Formula & Space group & Functional & Result \\
\hline
FeHfY$_{2}$Si$_{2}$C & No. 8 & ML-r²SCAN & interband ε2 (0.75 eV) 31.5 \\
VFeAgS$_{3}$ & No. 11 & ML-r²SCAN & density 4.63 g/cm³ \\